# Predictions of a model fitted to DFT for possibly hypothetical materials

At the ML-r²SCAN level, the a-HfO₂–largely disordered BaW interface, interfacial oxygen 4.5 nm⁻² (remark: a learned potential made the glass; this method failed a lab check) shows an effective workfunction Φ_eff of 3.23 eV.

According to ML-r2SCAN+rVV10, a (011)-oriented surface of ordered SiTe₀.₅Se₁.₅ (P222₁, #17) has a γ_surf of 0.53 J m-2.